Task: estimate the ML-r2SCAN+rVV10 and r2SCAN result for Br6CsFrPu (Fm-3m).
Answer: hole Frohlich coupling 7.1

Q: What does ML-r2SCAN+rVV10 and r2SCAN give for Li3Zn2Be2Al3S10 (Pna21)?
A: The hole Frohlich coupling is 1.78.

Q: What does ML-r2SCAN+rVV10 and r2SCAN give for AlBrO (Pmmn)?
A: The hole Frohlich coupling is 2.80.

Task: estimate the ML-DFT (r2SCAN) result for HoO6SbTi (P312).
Answer: hole Frohlich coupling 5.5

Task: estimate the ML-DFT (r2SCAN) result for Ba4O10Sn3 (Fm-3m).
Answer: hole Frohlich coupling 4.6

Task: estimate the ML-DFT (r2SCAN) result for Sr8ThNp3Cu8S20 (P-1).
Answer: hole Frohlich coupling 2.48

Q: What does ML-r2SCAN+rVV10 and r2SCAN give for Se4SiTi (Cmc21)?
A: The hole Frohlich coupling is 0.42.

Task: estimate the ML-DFT (r2SCAN) result for Sr2Sn2B2S7 (Pm).
Answer: hole Frohlich coupling 2.59